Crystal & Space group & Method & ΔH_f [eV/atom] \\
\hline
barium silver scandium germanide (Ba2Ag3Sc4Ge) & P-4m2, No. 115 & ML-DFT (r2SCAN) & -0.26 \\
RuS2Cl2 & P-1, No. 2 & ML-r2SCAN+D4 & -0.66 \\
La-Bi compound LaBi2 & Cmcm, No. 63 & ML-r2SCAN+rVV10 & -0.87 \\
rubidium yttrium bromide (RbYBr4) & P2/c, No. 13 & ML-DFT (r2SCAN) & -2.11 \\